{"formula": "SrY2O4", "sg": "Fd-3m, cubic", "case": "Pr-on-Y substitution (Pr_Y)", "xc": "ML-r2SCAN with HSE06 band edges", "remark": "further charges may be stable; 4f levels left out", "acceptor ionization energy (0/1−) [eV]": 5.42}
{"formula": "RbHgF4", "sg": "C2/c", "case": "F vacancy", "xc": "ML-HSE06", "remark": "further charges may be stable", "acceptor ionization energy (0/1−) [eV]": 2.54}